Estimates from a network trained on simulations for possibly hypothetical materials:

Q: What does ML-r²SCAN give for crystalline NbWC2 on amorphous Al2O3 with 4.5 O/nm² between them (remark: a learned potential made the glass; this method failed a lab check)?
A: The effective work function is 4.33 eV.

Task: estimate the ML-r2SCAN with HSE06's shift result for amorphous Zr42Ti38Nb20 oxide (remark: a learned potential made the glass; this method failed a lab check).
Answer: estimated Tauc gap 4.21 eV

Task: estimate the ML-r2SCAN with HSE06 band edges result for Hf3Rh5 on top of β-Ga2O3(010) (remark: this method failed a lab check).
Answer: electron barrier 0.27 eV

Q: What does ML-r2SCAN+rVV10 give for I41/amd HfSiO4(100) on Fm-3m PbSe(110) (remark: this method failed a lab check)?
A: The work of separation is 0.71 J/m².

Q: What does ML-r²SCAN give for MgHfPdMn intermetallic in F-43m?
A: The shear modulus is 41.6 GPa.

Task: estimate the ML-r2SCAN+rVV10 result for the WSe2(0001)/Ag2BaSnS4(010) interface (remark: this method failed a lab check).
Answer: work of separation 0.24 J/m²

Task: estimate the ML-r2SCAN+rVV10 result for bilayer Ge2TlSe3 (remark: this method failed a lab check).
Answer: work of separation 0.362 J/m²

Q: What does ML-r²SCAN give for the (010) facet of K6SrSn6B2Se13 in Cc?
A: The surface energy is 0.22 J/m2.